Ge(110)–Ti₂Ga interface / ML-r2SCAN with HSE06 band edges (remark: this method failed a lab check) / electron barrier 0.48 eV
BeTe(001)–TiCu interface / ML-r2SCAN with HSE06 band edges (remark: this method failed a lab check) / electron barrier 1.62 eV
AlAs(001)–LaPd₅ interface / ML-r2SCAN with HSE06 band edges (remark: this method failed a lab check) / electron barrier 0.90 eV
Ga₂AsP(110)–ZrAl₃ interface / ML-r2SCAN with HSE06 band edges (remark: this method failed a lab check) / electron barrier 0.95 eV
Mg2La on O-terminated diamond(001) / ML-r2SCAN with HSE06 band edges (remark: this method failed a lab check) / electron barrier 3.96 eV
Si(100)–Sc₅Sn₃ interface, with Ti segregation / ML-r2SCAN with HSE06 band edges (remark: this method failed a lab check) / electron barrier 0.15 eV
InAlAs₂(110)–YRh₅ interface / ML-r2SCAN with HSE06 band edges (remark: this method failed a lab check) / electron barrier 0.48 eV
GaN(10-10)–VPd₂ interface / ML-r2SCAN with HSE06 band edges (remark: this method failed a lab check) / electron barrier 0.87 eV
ZnTe(001)–RuO₂ interface / ML-r2SCAN with HSE06 band edges (remark: this method failed a lab check) / electron barrier 1.76 eV
In₂AsP(001)–HfC interface / ML-r2SCAN with HSE06 band edges (remark: this method failed a lab check) / electron barrier -0.19 eV
LaS on 4H-SiC(000-1) / ML-r2SCAN with HSE06 band edges (remark: this method failed a lab check) / electron barrier 2.75 eV
Si(100)–Ti₂Ga interface, with B segregation / ML-r2SCAN with HSE06 band edges (remark: this method failed a lab check) / electron barrier 0.31 eV
AlN(0001)–Y₃Au₂ interface / ML-r2SCAN with HSE06 band edges (remark: this method failed a lab check) / electron barrier 2.56 eV
SiGe(110)–Ta₂Co interface / ML-r2SCAN with HSE06 band edges (remark: this method failed a lab check) / electron barrier 0.65 eV
CdS(0001)–ErSb interface / ML-r2SCAN with HSE06 band edges (remark: this method failed a lab check; 4f levels left out) / electron barrier -0.18 eV
AlGaSb₂(110)–ScPt interface / ML-r2SCAN with HSE06 band edges (remark: this method failed a lab check) / electron barrier 0.34 eV
diamond(100)–CaGe interface / ML-r2SCAN with HSE06 band edges (remark: this method failed a lab check) / electron barrier 4.24 eV
GaP(110)–PdGe interface / ML-r2SCAN with HSE06 band edges (remark: this method failed a lab check) / electron barrier 1.37 eV
ZnTe(001)–OsO₂ interface / ML-r2SCAN with HSE06 band edges (remark: this method failed a lab check) / electron barrier 1.66 eV
MnSi on AlGaN2(0001) / ML-r2SCAN with HSE06 band edges (remark: this method failed a lab check) / electron barrier 1.64 eV
AlGaN₂(0001)–Sc₃CoC₄ interface / ML-r2SCAN with HSE06 band edges (remark: this method failed a lab check) / electron barrier 0.95 eV
YRh on InP(001) / ML-r2SCAN with HSE06 band edges (remark: this method failed a lab check) / electron barrier 0.06 eV
Si(100)–YSb interface, with P segregation / ML-r2SCAN with HSE06 band edges (remark: this method failed a lab check) / electron barrier 0.29 eV
AlGaN₂(000-1)–Tb interface / ML-r2SCAN with HSE06 band edges (remark: this method failed a lab check; 4f levels left out) / electron barrier 1.63 eV
YIr on InGaAs2(110) / ML-r2SCAN with HSE06 band edges (remark: this method failed a lab check) / electron barrier -0.23 eV
3C-SiC(110)–TaPt₃ interface / ML-r2SCAN with HSE06 band edges (remark: this method failed a lab check) / electron barrier 0.67 eV
ZnS(001)–YB₁₂ interface / ML-r2SCAN with HSE06 band edges (remark: this method failed a lab check) / electron barrier 0.91 eV
ZnO(000-1)–IrSn interface / ML-r2SCAN with HSE06 band edges (remark: this method failed a lab check) / electron barrier 0.32 eV
CdZnTe₂(110)–VNi₂ interface / ML-r2SCAN with HSE06 band edges (remark: this method failed a lab check) / electron barrier 0.40 eV
β-Ga₂O₃(100)–TaV₂ interface / ML-r2SCAN with HSE06 band edges (remark: this method failed a lab check) / electron barrier 0.24 eV
ZnTe(001)–Y₂In interface / ML-r2SCAN with HSE06 band edges (remark: this method failed a lab check) / electron barrier 0.68 eV
α-Ga₂O₃(11-20)–LaSe interface / ML-r2SCAN with HSE06 band edges (remark: this method failed a lab check) / electron barrier 0.41 eV